{"formula": "Cu3Se2O6Cl2 in bilayer form", "xc": "ML-r²SCAN+rVV10", "remark": "this method failed a lab check", "work of adhesion [J/m²]": 0.270}
{"formula": "bilayer Ti2PTe2", "xc": "ML-r²SCAN+rVV10", "remark": "this method failed a lab check", "work of adhesion [J/m²]": 0.371}
{"formula": "MnAs in bilayer form", "xc": "ML-r²SCAN+rVV10", "remark": "this method failed a lab check", "work of adhesion [J/m²]": 0.461}
{"formula": "MnCl2O8 in bilayer form", "xc": "ML-r²SCAN+rVV10", "remark": "this method failed a lab check", "work of adhesion [J/m²]": 0.209}